# ML estimates

| crystal | symmetry | theory | result |
|---|---|---|---|
| monoclinic Ca5S2I6 | C2/m, monoclinic | ML-r2SCAN and r2SCAN+rVV10 | ε(0) 7.4 |
| Zn2SbAs3 | C2 | ML-HSE06 hybrid DFT | predicted band gap Eg 0.94 eV |